ML-r2SCAN+rVV10 predicts that CdBr2 (0001) (P63mc) [4H polytype]/Li2O (111) (Fm-3m) (remark: this method failed a lab check) has an interfacial work of separation of 0.20 J/m².